Properties predicted by machine learning for known or invented materials (not simulated directly).

Au8Sn [I4/mmm], (301) surface; ML-r2SCAN; surface formation energy 0.76 J/m2